Learned estimates of DFT results for real and hypothetical materials

[ML-r2SCAN+rVV10 and r2SCAN] ordered GeS0.875Se0.125 in R3m, rhombohedral: highest electromechanical coupling k² in the thickness-shear mode = 5.2 %
[ML-r2SCAN meta-GGA] Tl3TaO4 in Imm2, orthorhombic: highest electromechanical coupling k² in the thickness-shear mode = 6.8 %